Surrogate-model predictions

Sc on the Ga site neighboring the Ga vacancy in IGZO (InGaZnO4) (P2/m, no. 10) (an ordered alloy) was studied in surrogate hybrid DFT (HSE06), where its binding energy (Sc_Ga× + V_Ga′′′ -> (Sc_Ga-V_Ga)′′′, positive means attraction) equals 0.18 eV.

Within estimated hybrid DFT (HSE06), Na on Mg's site next to interstitial C in MgO (Fm-3m) is found to have a binding energy (n-type limit, E_F = E_c, positive means attraction) of -0.67 eV.

Within surrogate hybrid DFT (HSE06), Ba on the Zr site neighboring Cl on the O site in m-zirconium oxide is found to have a binding energy (E_F = E_v + E_g/2, positive means attraction) of 1.1 eV.

F on the O site neighboring an interstitial Co atom in hafnium orthosilicate (HfSiO4) (I41/amd, no. 141) was studied in ML-estimated hybrid DFT (HSE06), where its binding energy (neutral pair from neutral constituents, positive means attraction) equals 2.29 eV.